ML-r2SCAN+D3 predicts that amorphous Ge27B4S33Te36 (remark: a learned potential made the glass) has an energy of formation of -0.14 eV per atom.
an ML model of a dielectric-dependent hybrid with spin–orbit coupling gives the interface of LaScO₃ with CaGeO₃, (001) orientation, at the in-plane lattice constant of SrHf₀.₅Sn₀.₅O₃ (remark: this method failed a lab check) a conduction band offset ΔEc (positive if lower in LaScO₃) of -3.07 eV.
ML-r2SCAN+rVV10 gives Fm-3m PbTe(100) on P63/mmc MoS2(0001), fit 2 (remark: this method failed a lab check) a work per unit area to separate the interface into two free surfaces of 0.33 J/m2.
ML-r2SCAN meta-GGA predicts that amorphous Zn38Y36Sn26 oxide (remark: a learned potential made the glass) has a total dielectric constant (electronic + ionic) of 16.3.
ML-RPBE predicts that the (22-1) surface of Mn2Ga3Si2 (Cm) has a RPBE-calculated hydrogen adsorption energy ΔE_H* of -0.16 eV.
ML-r2SCAN with hybrid band edges predicts that amorphous Ga0.9Hf0.1O1.13N0.28 on 4H-SiC (remark: a learned potential made the glass; this method failed a lab check) has a conduction band offset ΔEc (positive if lower in 4H-SiC) of -0.95 eV.
ML-r2SCAN+D3 predicts that glassy Sb₁₄Si₁₅Se₇₁ (remark: a learned potential made the glass) has an energy of formation of -0.23 eV per atom.
ML-r2SCAN meta-GGA gives the (10-13) facet of BaBe₄SnO₇ (#186) an OH adsorption energy (r2SCAN) of -0.01 eV.
ML-r2SCAN meta-GGA gives a dilute Ag solute in Zn (P63/mmc) a solution enthalpy referenced to the pure solute element of 0.28 eV.
ML-r2SCAN meta-GGA predicts that glassy B₆₀Ca₃₅Cr₅ (remark: a learned potential made the glass) has a formation energy E_f of -0.14 eV per atom.
ML-r2SCAN meta-GGA predicts that K2Cd3GeAs4 (P-3m1) has a shear modulus G of 17.7 GPa.
ML-r2SCAN meta-GGA predicts that the (In_Sr + Sr_In) defect complex in SrIn₂ (#225) (charge: 0) has a formation energy of a close antisite pair of 2.37 eV.